Estimates from a network trained on simulations for materials that may not exist (not first-principles results)

We ran ML-r2SCAN meta-GGA on Al5 Ru1 (P321) and found that its mean sound speed is 4.68 km/s. When Rh1 Sb1 Ti1 (F-43m) is calculated with ML-r2SCAN meta-GGA, the mean sound speed is 3.12 km/s. When Be1 S1 (P6_3mc) is calculated with ML-r2SCAN+rVV10, the mean sound speed is 5.89 km/s. We ran ML-r2SCAN meta-GGA on As1 Cd2 Ga1 V1 (P4/mmm) and found that its mean sound speed is 2.61 km/s. When HgMgO2 (Cmme) is calculated with ML-r2SCAN meta-GGA, the mean sound speed is 2.22 km/s. We ran ML-r2SCAN meta-GGA on Al1 Cd1 Co2 (P4/mmm) and found that its mean sound speed is 3.32 km/s. When Sr9Ca3Ga2Cu (P21/m) is calculated with ML-r2SCAN meta-GGA, the mean sound speed is 1.99 km/s. When Sr2MnRh4Co3 (P-4m2) is calculated with ML-r2SCAN meta-GGA, the mean sound speed is 2.56 km/s. We ran ML-r2SCAN meta-GGA on Cu1 Pb2 Pt9 (P4/mmm) and found that its mean sound speed is 1.84 km/s. We ran ML-r2SCAN meta-GGA on Cr1 Mn2 Rh3 Ti3 Zr3 (I-4m2) and found that its mean sound speed is 3.17 km/s. When Fe3 O12 Sc2 Y3 (Ia-3d) is calculated with ML-r2SCAN meta-GGA, the mean sound speed is 4.35 km/s. We ran ML-r2SCAN meta-GGA on LiMoO2(PO4) (P21/c) and found that its mean sound speed is 3.46 km/s.